Surrogate-model predictions (not first-principles results).

formula	symmetry	method	ratio of bulk modulus to shear modulus
V12Zn7Cr2Co2Pt15	P4/mmm	ML-r²SCAN	2.1
tetragonal YRuPaO	P4/nmm, #129	ML-r²SCAN	2.5
Ca3NiAl3Ge2	P-6m2	ML-r²SCAN	1.3
rhombohedral La3Ag2Zn7	R-3m, #166	ML-r²SCAN	3.2
triclinic K2Sr3Cu2SnS3O5	P-1, #2	ML-r²SCAN	1.8
orthorhombic Lu3CoO6	Cmc21, #36	ML-r2SCAN+U	2.3
monoclinic SrNb8Ga3O24	Cm, #8	ML-r²SCAN	2.5
CuFe8	I4/mmm	ML-r²SCAN	2.8
GdIr2	Fd-3m	ML-r²SCAN	2.3
monoclinic Sc2GaAg9F18	C2/m, #12	ML-r²SCAN	5.6
hexagonal PrIr4Ga	P6/mmm, #191	ML-r²SCAN	2.4
monoclinic lead tetragermanate	C2, #5	ML-r²SCAN	2.3